amorphous S14As11Se75
functional: ML-r2SCAN+rVV10
remark: a learned potential made the glass
ρ: 4.0 g/cc